## BiAg2SbSe4 (I-4m2)
ML-r²SCAN results
shear modulus: 20.1 GPa